Estimates, from a fitted model

Table. ML-estimated Debye temperature [K].
LuLiCu4: 261
Ho0.99Y0.01: 191
CuEuN: 308
Fe0.34Ni0.66: 451
TiCdNi2Sb2: 299
NiMnAs: 295
Ir6LuSi6: 351
Pd2AlMn: 275
CaGe2(GaO4)2: 374
Nb3N5: 614
CrGaFe1.06Co0.94: 418
P63/mmc Nd0.95Dy0.05: 162
SnCo2Lu: 322
CoSrSi3: 439
P21/m ErSb5: 195
Cs0.9Mg0.1Fe1.392Te3: 148
As0.7P2.3Sc: 412
Im-3m Mo0.04Nb0.96: 274
Nb2Mn2CAs2: 383
Li0.7Rb0.3FeMoClO4: 293
InTaN: 283
ZnSm0.1Cr1.9S4: 362
Ir0.9Ge0.084Sb0.756Se: 298
Ti2C3: 842